formula	space group	case	functional	remark	result
trigonal As2PdSi	P-3m1	-	ML-r2SCAN	-	Drude plasma frequency 5.8 eV
tetragonal B2H6Li5N6Nb7	P-4m2	-	ML-r2SCAN	-	bulk modulus B 189 GPa
hexagonal BaH6KLu	P-6m2	-	ML-r2SCAN	-	static dielectric constant ε0 10
GaYO3	R-3	-	ML-HSE06	-	estimated band gap 5.7 eV
Ccce AuSn4(010)/P-4m2 CdZnTe2(001) [zincblende (100)] stack	-	-	ML-r2SCAN+rVV10 with HSE06 band edges	this method failed a lab check	electron barrier height 0.9 eV
monoclinic BaNpO6Pa	C2/m	-	ML-r2SCAN	-	ΔEf -3.6 eV per atom
NaZr2Sb3	P42/mcm	(102) surface	ML-r2SCAN+rVV10	-	work function Φ 4.1 eV
Ag(001) on Zr-ended CaZrO3(010) (orthorhombic perovskite structure)	-	-	ML-r2SCAN+rVV10	this method failed a lab check	work of interfacial separation per unit area 0.9 J/m2
ScCo/BAs(001) metal-semiconductor junction	-	-	ML-r2SCAN with HSE06 band edges	this method failed a lab check	electron barrier height 1.0 eV
tetragonal Co5Hf4Sc	P4/mmm	(101)-oriented surface	an ML model of the study of adsorption in HSE06+D4 (starting from r2SCAN's structures)	-	adsorption energy ΔE_N calculated with HSE06+D4 -2.6 eV
tetragonal ordered Hf0.5Ti0.5Ir	P4/mmm	-	ML-r2SCAN	-	Drude plasma frequency 5.2 eV
Fm-3m ThSe(100)/I4/mmm Sr3Ti2O7(001) stack, coincidence cell 2	-	-	ML-r2SCAN+rVV10 with HSE06 band edges	this method failed a lab check	electron barrier height 0.0 eV
amorphous Al48Nb27La18Sb7 oxide	-	-	ML-r2SCAN	a learned potential made the glass	estimated electronic gap counting tail states 3.5 eV
TiP2	Fddd	neutral P vacancy, P-rich	ML-r2SCAN	-	formation energy E_f 1.7 eV
P4/mmm CuAu(001) on Fm-3m MgS(100)	-	-	ML-r2SCAN+rVV10 with HSE06 band edges	this method failed a lab check	electron barrier height 0.9 eV
orthorhombic PW3	Imm2	-	ML-PBEsol	-	room-temperature resistivity 42 μΩ-cm
WCu deposited on a-ZrO2	-	-	ML-r2SCAN	a learned potential made the glass; this method failed a lab check	effective metal work function 4.0 eV
NbTe2 bilayer	-	-	ML-r2SCAN+rVV10	this method failed a lab check	separation work 0.45 J/m2
LaSe/AlSb(110) metal-semiconductor junction	-	-	ML-r2SCAN	-	γ_int 0.3 J/m2
Co(0001)/AlF3(11−20) interface	-	-	ML-r2SCAN+rVV10 with HSE06 band edges	-	electron barrier height 2.2 eV
hexagonal InSrZr	P-6m2	(10-12)-oriented surface	ML-r2SCAN	-	surface energy γ 0.8 J/m2
a-Al2O3–Ta2O5 (77 mol% Al2O3, 23 mol% Ta2O5)	-	-	ML-r2SCAN+rVV10	a learned potential made the glass	mass per unit volume 4.8 g/cm³
Pt(111)/diamond-structured C(111) interface	-	-	ML-r2SCAN+rVV10 with HSE06 band edges	-	electron barrier height 3.9 eV
tetragonal InO6SiTa	P4_2nm	-	ML-r2SCAN	-	electronic dielectric permittivity εel (r2SCAN meta-GGA) 4.4
GaSb/In0.25Al0.1875Ga0.5625As0.25Sb0.75 heterostructure, (001) orientation, at the in-plane lattice constant of InP	-	-	ML-HSE06 with spin–orbit coupling	this method failed a lab check	VBO (first layer relative to the second layer) 0.2 eV
monoclinic AgNSe2	C2/c	-	ML-HSE06	-	electronic dielectric constant 6.4
hexagonal Au2Ca2PSn	P-6m2	-	ML-r2SCAN	-	Drude plasma frequency 3.9 eV
tetragonal AlGdO8Sn2	I-4m2	-	ML-r2SCAN+U	-	CBM effective mass 0.5 m0
a-Ge11Si14Te75 (at.%)	-	-	an ML model of a learned potential	-	density (d) 4.9 g/cm³
amorphous Zr65Si31La4 oxide	-	-	ML-r2SCAN+rVV10	a learned potential made the glass	Young's modulus (Y) 108 GPa
VRh/AlN(10-10) metal-semiconductor junction	-	-	ML-r2SCAN with HSE06 band edges	this method failed a lab check	electron barrier height 2.7 eV
a-B0.68La0.18Al0.14O0.88N0.41	-	-	ML-r2SCAN+rVV10	a learned potential made the glass	ΔEf -2.3 eV per atom